A fitted model's guesses for real and hypothetical materials (not first-principles results).

Within ML-DFT-HSE06, ThPb2O4 (P21/c) is found to have a shear modulus G of 23.7 GPa. the MnCu2GeS4(1 1 0) surface (Pmn21) was studied in ML-r2SCAN+rVV10, where its ionisation energy equals 5.20 eV. Within ML-r2SCAN+rVV10 with HSE06 band edges, a film of trigonal AlPO4(0001) on cubic Bi2Sn2O7(110) is found to have a VBM of AlPO4 relative to Bi2Sn2O7 of -1.19 eV. AlIrNiY2 (Imm2) was studied in ML-DFT-r2SCAN, where its incompressibility equals 111 GPa.